# Properties predicted by machine learning for real and hypothetical materials (not first-principles results)

At the ML-r2SCAN+rVV10 level, amorphous 86.4HfO2·5.7Nb2O5·4.5Y2O3·3.4La2O3 (remark: a learned potential made the glass) shows a ΔE_f of -3.67 eV atom⁻¹. At the ML-HSE06 level, CsNaSr2La2Te6 (P2/m, monoclinic) shows an estimated E_g of 2.00 eV.